Estimates for ideal, clean interfaces

Fm-3m TbAs(100) on P6/mmm SrAg5(0001) by ML-predicted r2SCAN+rVV10 → work of separation per unit area 1.5 J/m2
MgPd(111) grown on CaF2(111) by ML-predicted r2SCAN+rVV10 (remark: this method failed a lab check: work of separation) → work of separation per unit area 0.5 J/m2
Tb(0001) grown on Ti3SiC2(10-12) by ML-predicted r2SCAN+rVV10 → work of separation per unit area 3.3 J/m2
P-62m Pd2Si(0001) on R-3m PtCoO2(01-12) by ML-predicted r2SCAN+rVV10 → work of separation per unit area 2.2 J/m2
YRh2(111) grown on TaSi2(0001) by ML-predicted r2SCAN+rVV10 → work of separation per unit area 3.7 J/m2
MnPt(101) grown on tetragonal PbTiO3(100) by ML-predicted r2SCAN+rVV10 (remark: this method failed a lab check: work of separation) → work of separation per unit area 1.5 J/m2
MgAg(110) grown on LaLuO3(100) by ML-predicted r2SCAN+rVV10 (remark: this method failed a lab check: work of separation) → work of separation per unit area 1.4 J/m2
ScRh3(100) grown on VH2(111) by ML-predicted r2SCAN+rVV10 → work of separation per unit area 3.7 J/m2